Note: every value here is a machine-learned estimate of the named method's result; none was calculated or measured. Some random noise has been added.

The ML-estimated r²SCAN+rVV10 value of the work of adhesion (energy per area to part the interface into relaxed surfaces, leaving the impurity where the energy is lower) for a film of Pd(001) on Y2SiO5(-111) (X2 oxyorthosilicate type) with manganese impurities at 1.3e15 cm⁻² at the interface (remark: this method failed a lab check: a work of adhesion's change between two substrates) is about 2.1 J m⁻².
Question: For the CuZn(110)/Ni2B(101) (CuAl2 type) interface after the addition of zirconium at a dose of 4.2e14 cm^-2 (remark: this method has passed no lab check, and failed one on pairs that react), what is the relaxed adhesion energy (work per area to split the interface, minimized over which surface keeps the impurity) in ML-estimated r²SCAN+rVV10? Answer: 3.00 J m⁻².
For TiN(001) (rock salt type) coated with Ag(111), with 6.1 atoms of magnesium per square nanometre at the boundary (remark: this method has passed no lab check, and failed one on pairs that react), the relaxed separation work (lower of the values for leaving the impurity on the film or on the substrate) at the ML-estimated r²SCAN+rVV10 level of theory is about 1.6 J m⁻².
According to ML-estimated r²SCAN+rVV10, the relaxed interfacial work of separation for Cu(111) on Sc-terminated ScB2(0001) (aluminium diboride type) with carbon at a coverage of 3/4 ML where the two meet (remark: this method has passed no lab check, and failed one on pairs that react) equals 2.5 J m⁻².
Within ML-estimated r²SCAN, the interfacial work of separation for Ru(0001) in contact with Ti-terminated PbTiO3(100) (tetragonal perovskite type) across an interface containing 8.4 atoms of fluorine per square nanometre (remark: not checked against measurements) comes to about 0.62 J m⁻².
In ML-estimated r²SCAN, the work of separation (relaxed, with the impurity staying on whichever surface gives the lower energy) associated with an overlayer of Sb(0001) on NiSi(111) (MnP type) with 7.0 atoms/nm² of sulfur at the buried interface (remark: not checked against measurements) is 0.1 J m⁻².
In this work, the relaxed interfacial work of separation for Al(111) on TaB(111) (CrB type) with an amount of hydrogen equivalent to 0.38 ML trapped beneath the film (remark: this method has passed no lab check, and failed one on pairs that react) at the ML-estimated r²SCAN+rVV10 level is about 2.1 J m⁻².
At the ML-estimated r²SCAN+rVV10 level, the relaxed separation work for the NiAl(110)/TiC(110) (rock salt type) junction incorporating an amount of nitrogen equivalent to 2/3 ML (remark: this method has passed no lab check, and failed one on pairs that react) is 2.5 J m⁻².
For SrO(001) (rock salt type) covered first with 0.56 ML of carbon and then with Au(111) (remark: this method failed a lab check: a work of adhesion's change between two substrates), the ML-estimated r²SCAN+rVV10 relaxed separation work (lower of the values for leaving the impurity on the film or on the substrate) is 0.25 J m⁻².
System: Li(110) deposited over sulfur at 3.9 atoms per nm² on TaN-terminated Ta2N(-12-11) (ε-Fe2N type) (remark: this method has passed no lab check, and failed one on pairs that react); functional: ML-estimated r²SCAN+rVV10; relaxed work of separation: 1.7 J m⁻².
Within the ML-estimated r²SCAN+rVV10 approximation, the work of adhesion (energy per area to part the interface into relaxed surfaces, leaving the impurity where the energy is lower) for the Pd(111)/ZrO2(210) (polar orthorhombic hafnia structure) stack with 9.5 sulfur atoms per square nanometre between the layers (remark: this method failed a lab check: a work of adhesion's change between two substrates) takes the value 0.7 J m⁻².
Using ML-estimated r²SCAN, we find that the interfacial work of separation (both surfaces relaxed, impurity retained by the one that binds it more strongly) for a film of Ti(0001) on WC-terminated W2C(110) (ζ-Fe2N type) with 5.0 boron atoms per square nanometre at the interface (remark: not checked against measurements) is 4.9 J m⁻².
